Within ML-r2SCANh, Be8ZnCd7Si16As32 (space group I-4) is found to have a ΔHf of -0.24 eV/atom.